In place of calculations or measurements, all entries below give a machine-learned model's estimate of what the named method would yield. Some random noise has been added.

The dopant segregation energy (best interface site relative to the semiconductor interior, negative if the interface is preferred) that ML-predicted r2SCAN assigns to Al on a host lattice site at the interface between PtAl2 and Ge(001) (remark: an idealized interface) is about -0.45 eV.
The pair binding strength (energy by which the neutral pair lies below its separate neutral constituents) for the first-neighbour pair formed by substitutional N on the Sb site and a single Sn atom replacing Ga in GaSb, according to ML-predicted HSE06, is 0.8 eV.
The ML-predicted r2SCAN value of the solute segregation energy (energy with the dopant at its preferred interface site less that with it in the semiconductor) for the In-on-Si substitution located at the Si(001)/Zr2Ag boundary (remark: an idealized interface) is -1.3 eV.
In the ML-predicted r2SCAN description of As substituting for Si at the Si(110) face beneath a layer of TiAl (L10) (remark: an idealized interface), the segregation energy per dopant atom is -0.8 eV.
For the best-site segregation energy for F at an interstitial site at the Si(001) face beneath a layer of Ba (bcc) (remark: an idealized interface), the ML-predicted r2SCAN value is -4.1 eV.
With exchange and correlation described by ML-predicted r2SCAN+rVV10, the relaxed work of separation (cost per unit area of detaching the film, with the impurity on the more favourable face) for an overlayer of Rh(111) on O-ended delafossite-type PdCoO2(0001) with S at an areal density of 12.5 nm^-2 at the buried interface (remark: this method has passed no lab check, and failed one on pairs that react) is about 0.48 J/m².
